Surrogate-model predictions for materials that may not exist (not first-principles results)

YOCuZn (R3m, rhombohedral) by ML-r2SCAN meta-GGA => (ρλ)_max (worst transport axis) 46.0 ×10⁻¹⁶ Ω m²
Fe3TiAs6O24 (R3, rhombohedral) by ML-r2SCAN+U => (ρλ)_max (worst transport axis) 297 ×10⁻¹⁶ Ω m²